Predictions of a model fitted to DFT for known or invented materials:

ZnPtSiO$_{4}$ in No. 62 / ML-r2SCAN+U / estimated ∂E$_{g}$/∂(ln V) -1.03 eV
BaCa$_{2}$CdSi$_{2}$O$_{8}$ in No. 147, 300 K / ML-r²SCAN / κ$_{lat}$ (grain size 100 nm) 1.87 W/m-K
TaVO$_{4}$F$_{2}$ in No. 1 / ML-r2SCAN shifted to the HSE06 gap / index of refraction n for 589 nm light 2.11
Ti$_{16}$Ni$_{3}$AgIrO$_{3}$ in No. 6 / ML-r²SCAN / imaginary part of the dielectric constant due to interband transitions at 1.25 eV 35.5